| Crystal | Functional | Result |
|---|---|---|
| R-3m Ba3P2O8(0001) on Pnnm InS(010) | ML-r2SCAN+rVV10 with HSE06 band edges | valence band step from InS to Ba3P2O8 0.95 eV |
| yttrium orthoaluminate (100)/zinc telluride (110) heterostructure | ML-r2SCAN+rVV10 with HSE06 band edges | valence band step from ZnTe to YAlO3 -3.17 eV |